Predictions of a model fitted to DFT for possibly hypothetical materials

ML-r²SCAN+U and HSE06 run on Cs2KLi3Co3O9 (P-1) finished: static dielectric constant = 8.9
ML-r²SCAN+U and HSE06 run on Ba24AuZr5O36 (P1) finished: static dielectric constant = 22.5